Predictions of a model fitted to DFT for possibly hypothetical materials (not simulated directly).

## Br1 Cl3 Pd1 Tl2 (Amm2)
ML-r2SCAN+rVV10 results
hole density of states mass: 1.1 m_e

## Br4 H2 Rb2 U1 (I4/mmm)
ML-r2SCAN+U results
hole density of states mass: 11 m_e